| Formula | Symmetry | Method | Band-gap shift per unit pressure [meV/GPa] |
|---|---|---|---|
| Hf3Ni4Sb2As2 | I-42m | ML-r²SCAN | 3 |
| BiLa3Se6 | R-3 | ML-r2SCAN+rVV10 | -12 |